Properties predicted by machine learning (not calculations)

We ran ML-r2SCAN on orthorhombic HfCu$_2$AsN [Cmcm] and found that its ε$_2$ at 1.5 eV excluding the intraband (Drude) term is 18.0.
We ran ML-r2SCAN on orthorhombic YCa$_5$Ir$_2$ [C222] and found that its reflectance at 550 nm is 47.7 %.